Estimates, from a fitted model

# ML-estimated enthalpy of formation ΔH_f [eV/atom]; ML-estimated atomic volume [Å³]
La4PuSiNi2O12 is -3.22, 13.15
RhPaO4 is -2.70, 12.15
Tl2U2O7 is -2.62, 17.45
NpS2 is -1.84, 20.6
Np2S5 is -1.55, 20.9
Th3Cu2Se8 is -1.52, 24.4
ULi2Cl2O is -2.35, 16.72
Cs4Pu2MgBr2Cl12 is -2.23, 32.0
Th3FePS10 is -1.60, 22.6
Th2Ga3 is -0.63, 23.5
Th5Ge3 is -0.77, 26.9
calcium monouranate is -3.44, 13.30
PuI5 is -0.95, 42.4
CsRb2PuCl6 is -2.34, 36.2
ThCo3 is -0.20, 15.36
Th0.19Ce0.81O2 [Fm-3m] is -3.87, 13.53